Values estimated by a neural network for materials that may not exist (not calculations).

* trigonal Zr2In4Ni9Au (No. 156): ML-r²SCAN elastic stiffness constant C44 48.9 GPa
* monoclinic Ca5Er8Zn4O21 (No. 11): ML-r²SCAN shifted to the HSE06 gap direct absorption edge (α = 10 μm⁻¹) 6.06 eV
* Sr2Ag3Ga4Fe (P-4m2): ML-r²SCAN reflectivity at the dip 51.8 %
* tetragonal Mg4PdAl5 (No. 123): ML-r²SCAN 633 nm reflectance 77.9 %
* tetragonal Ca4Ga3Pd (No. 139): ML-r²SCAN elastic stiffness constant C44 35.6 GPa
* Ti4LiAuN2 (P-6m2): ML-r²SCAN N(EF) 0.440 per eV per atom
* orthorhombic Sm3Mn2Si2 (No. 63): ML-r²SCAN Im ε_inter at ħω = 1 eV 26.6
* rhombohedral YAg3S3 (No. 148): ML-r²SCAN hole-polaron binding energy Eb 49 meV
* RbBaPS4 (Pnma): ML-r²SCAN+rVV10 vibrational Helmholtz free energy at 200 K 11.0 meV per atom
* rhombohedral HfGeCl6 (No. 148): ML-r²SCAN+rVV10 zero-point energy correction 28.6 meV per atom
* La4Zr3InCuSn3 (P1): ML-r²SCAN cell volume per atom 27.8 Å³/atom
* trigonal W3MoSe2O6 (No. 156): ML-r²SCAN+rVV10 shifted to the HSE06 gap index of refraction for c-polarized light (589 nm) 2.79